Machine-learning estimates for known or invented materials (not first-principles results):

Within ML-r²SCAN+rVV10, gold(111) on a calcium fluoride (111) (fluorite structure) substrate (remark: this method failed a lab check) is found to have a work of separation of 0.41 J/m². Within ML-r²SCAN+rVV10, Nb(110) on WO3(001) (monoclinic tungsten trioxide structure) (remark: this method failed a lab check) is found to have a work of separation of 2.72 J/m². Within ML-r²SCAN+rVV10, Be(0001) on TiO2-ended SrTiO3(001) (cubic perovskite structure) (remark: this method failed a lab check) is found to have a work of separation of 1.04 J/m². cobalt(0001) on a vanadium monoboride (101) (CrB structure) substrate was studied in ML-r²SCAN+rVV10 (remark: this method failed a lab check), where its work of separation equals 4.46 J/m². chromium(110) on a lanthanum oxyorthosilicate (100) (X1 oxyorthosilicate structure) substrate was studied in ML-r²SCAN+rVV10 (remark: this method failed a lab check), where its work of separation equals 1.37 J/m². strontium(001) on a palladium silicide (11−21) (Fe2P structure) substrate was studied in ML-r²SCAN+rVV10 (remark: this method failed a lab check), where its work of separation equals 2.05 J/m². Within ML-r²SCAN+rVV10, Ag(001) on Ti5Si3(10−10) (Mn5Si3 structure) (remark: this method failed a lab check) is found to have a work of separation of 2.42 J/m². Rh(001) on N-ended Ti3AlN(001) (antiperovskite structure) was studied in ML-r²SCAN+rVV10 (remark: this method failed a lab check), where its work of separation equals 4.87 J/m². AgMg(110) on a Sr-terminated strontium hafnate (010) (orthorhombic perovskite structure) substrate was studied in ML-r²SCAN+rVV10 (remark: this method failed a lab check), where its work of separation equals 0.85 J/m². Within ML-r²SCAN+rVV10, titanium nitride (001) on a Sr-terminated strontium hafnate (101) (orthorhombic perovskite structure) substrate (remark: this method failed a lab check) is found to have a work of separation of 1.04 J/m². Within ML-r²SCAN+rVV10, tin(100) on a Pd-terminated PdCoO2(0001) (delafossite structure) substrate (remark: this method failed a lab check) is found to have a work of separation of 3.64 J/m². Au(001) on WO2(100) (tugarinovite structure) was studied in ML-r²SCAN+rVV10 (remark: this method failed a lab check), where its work of separation equals 1.32 J/m². Within ML-r²SCAN+rVV10, nickel(001) on a gallium phosphate (01−12) (berlinite structure) substrate (remark: this method failed a lab check) is found to have a work of separation of 1.28 J/m². zinc(0001) on an iridium monosilicide (010) (MnP structure) substrate was studied in ML-r²SCAN+rVV10 (remark: this method failed a lab check), where its work of separation equals 2.27 J/m². scandium trialuminide (111) on a dinickel silicide (210) (Co2Si structure) substrate was studied in ML-r²SCAN+rVV10 (remark: this method failed a lab check), where its work of separation equals 3.11 J/m². palladium(001) on a tin dioxide (101) (rutile structure) substrate was studied in ML-r²SCAN+rVV10 (remark: this method failed a lab check), where its work of separation equals 1.91 J/m².